Neural-network predictions (not calculations).

compound & space group & functional & remark & result \\
\hline
VSi-terminated A15-structured V3Si(001) covered by Sb(0001) & - & ML-r2SCAN+rVV10 & this method failed a lab check & work of separation 1.9 J/m2 \\
Na2ZnSi2O6 & C2/c & ML-r2SCAN meta-GGA & - & shear modulus 37 GPa \\